Estimates, from a fitted model

Columns: ML-estimated energy gap [eV]; ML-estimated heat conductivity [W/(m K)]; ML-estimated ion-clamped dielectric constant; ML-estimated coefficient of thermal expansion [10⁻⁶/K]; ML-estimated bulk modulus K [GPa]
Rb2PbHf2Se11 is 1.45 0.54 6.9 20 23.3
In₀.₀₀₁TeAl₀.₉₉₉ is 2.05 8.0 7.9 17 28.5
SnS0.56O0.44 is 1.21 1.62 10.0 15 32.3
MnBi₂Te₂S₂ is 0.23 0.90 16.3 14 32.5
PbTe₀.₄₅Se₀.₃₅O₀.₀₁S₀.₁₉ is 0.34 0.92 23.5 20 45.5
Ti₀.₀₆V₀.₉₄O₂ is 0.78 3.05 7.2 10 176
CsCoSe₂ is 0.98 1.57 5.7 21 24.1
SiAg2Se3 (P-1) is 1.86 0.219 7.0 11 42.9
Al₀.₉₅Ga₀.₀₅N is 5.88 43.0 4.20 4.0 208
Si₀.₉₇Ge₀.₀₃ is 1.08 48.5 11.8 2.9 94
As₀.₄P₀.₆ is 0.21 12.3 12.2 11 29.4
Ga1.01Cu0.69Se2.31 is 1.44 3.03 7.7 10 48.8
Rb₂Bi₈Te₁₃ is 0.19 0.75 22.9 19 30.0
MgH₂SeO₄ is 5.39 2.19 2.87 20 41.3
Sr₄V₁.₈₈Sb₀.₁₂Se₆O₂₁ is 2.87 1.47 3.46 16 48.6
CsNdGeO₄ is 5.25 1.67 3.37 13 70